These calculated values have been blurred a little, so none is exact

α-Al2O3, Ca on Al moving with a neighbouring V_Al with charge -4 by approximate HSE06 (remark: 2 of the search's elastic bands or relaxations gave no result, which could hide a lower path; The guest and the vacancy have formal charges of one sign, so they may repel, and be kept together only by the definition) -> kinetic barrier to long-range diffusion (within the (0 0 1) plane) 2.78 eV
zinc-blende ZnTe, -1 state of diffusing Au interstitials by approximate HSE06 -> migration barrier (in all three dimensions) 0.87 eV